Output of a DFT surrogate for real and hypothetical materials (not calculations):

Calculations on monoclinic NbCo2SbO8 in P2 with ML-HSE06 hybrid DFT yield an estimated VBM–CBM gap of 2.81 eV.

With ML-r2SCAN meta-GGA, we obtain for a film of crystalline NbWC2 on amorphous HfO2 (remark: a learned potential made the glass) an unrelaxed Wad of 1.55 J/m^2.

With ML-r2SCAN meta-GGA, we obtain for a film of Ca3Pt on amorphous HfSiO4 (remark: a learned potential made the glass) an unrelaxed Wad of 2.35 J/m^2.

With ML-HSE06 hybrid DFT, we obtain for monoclinic C4H10BrNO in P2_1/c an estimated VBM–CBM gap of 6.38 eV.

With ML-r2SCAN meta-GGA, we obtain for tetragonal Ag16MgBe7Ge8S32 in I-4 an ε(0) of 9.1.

Calculations on rhombohedral Cs2AgScI6 in R-3m with ML-HSE06 hybrid DFT yield an estimated VBM–CBM gap of 2.94 eV.

Calculations on tetragonal Sr5FeO6 in I4/mmm with ML-r2SCAN+U yield an average electron effective mass of 0.80 m₀.

With ML-HSE06 hybrid DFT, we obtain for NiSb2O4 in P42/mbc (remark: without LO-TO splitting) a top zone-centre optical mode of 757 1/cm.

With ML-r2SCAN meta-GGA, we obtain for orthorhombic La2CoAs4Pd in Cmcm an estimated VBM–CBM gap of 0.00 eV.

Calculations on Nd on the Cu site in ScCuO$_{2}$ in R$\bar{3}$m, no. 166 with ML-HSE06 hybrid DFT (remark: further charges may be stable; 4f levels left out) yield an E(1+/0) - E_VBM of 2.82 eV.

With ML-r2SCAN+rVV10 with HSE06 band edges, we obtain for a CaHI (001)/BaNb2O6 (010) heterostructure a valence band offset of CaHI with respect to BaNb2O6 of 1.07 eV.

Calculations on the Hf (0001)/1L GaS contact with ML-r2SCAN+rVV10 yield a work per unit area to rigidly separate the interface of 5.47 J/m^2.

Calculations on β-Al1.25Ga0.75O3/β-Al0.5Ga1.5O3 on β-Al0.5In0.5GaO3(001) with an ML model of a dielectric-dependent hybrid+SOC (remark: this method failed a lab check) yield a conduction band offset of β-Al0.5Ga1.5O3 with respect to β-Al1.25Ga0.75O3 of -0.69 eV.

Calculations on BaCuO2 in P4/mmm with ML-r2SCAN+U yield a formation enthalpy of -1.88 eV atom⁻¹.

Calculations on hexagonal La3In2Sn3Ge4 in P6_3/mmc with ML-r2SCAN meta-GGA yield an unscreened plasma frequency of 3.57 eV.

With ML-HSE06, on the structure from r2SCAN+U, we obtain for orthorhombic Ca6Zr18NbCo3O47 in Cmc2_1 an optical dielectric constant of 4.13.

Calculations on orthorhombic InNiUS3 in Cmcm with ML-r2SCAN meta-GGA yield an unscreened plasma frequency of 1.30 eV.

Calculations on monoclinic La4Sc6Al3Ga5 in P2_1/m with ML-HSE06 hybrid DFT yield an estimated VBM–CBM gap of 0.00 eV.

With ML-r2SCAN meta-GGA, we obtain for the (011) surface plane of orthorhombic KMo2N3O14 in Pbcn a surface formation energy of 0.12 J/m^2.

Calculations on Pm-3m CuAu3(110) on Pnma PrScO3(101) with ML-r2SCAN+rVV10 with HSE06 band edges (remark: this method failed a lab check; 4f levels left out) yield a Schottky barrier to the conduction band of 3.21 eV.

Calculations on crystalline Zr3Lu on amorphous ZrO2 with 7 O/nm² between them with ML-r2SCAN meta-GGA (remark: a learned potential made the glass) yield an unrelaxed Wad of 3.52 J/m^2.

Calculations on tetragonal Ca5Zn2Sn in I4/mcm with ML-r2SCAN meta-GGA yield a K0 of 32.0 GPa.

Calculations on orthorhombic Mg2CdZn2Se5 in Imm2 with ML-r2SCAN+rVV10 yield an effective mass of a hole (m*h) of 0.85 m₀.

Calculations on cubic CaY7Ge8Te12S12 in F-43m with ML-r2SCAN+rVV10 yield an estimated VBM–CBM gap of 0.00 eV.